Estimates, from a fitted model

For each compound: ML-estimated zero-frequency dielectric constant; ML-estimated band gap [electron volts]; ML-estimated Debye characteristic temperature [K]
YbTiNbO6 | 27.2, 3.85, 487
Cr0.59Re0.41O2 | 19.9, 0.75, 597
Sr4Mn3Te10 | 15.7, 0.44, 175
Sr4Hf2Ta2O13 | 28.5, 4.61, 440
Li2CuSeO5 | 7.9, 2.85, 429
SnHfO3 | 17.2, 2.76, 274
ZrNiSb2O8 (No. 13) | 13.7, 3.11, 520
GdBiMoTeSe8 | 21.5, 0.84, 172
Yb0.6Pr0.4ScO3 | 24.0, 3.90, 500
Na2PrNbNiO6 | 20.8, 2.59, 434
Ba1.96Ca0.04TbNbCe0.018O6.04 | 41.4, 3.72, 423
Ba2Ta4Ni7SeO22 | 14.2, 3.00, 445
Tl3SbSe3 | 34.2, 1.26, 107
Gd3NbO7 | 27.3, 3.96, 422
GdFeO4 | 19.0, 1.30, 440
SmTiNbO6 (No. 62) | 37.6, 3.46, 482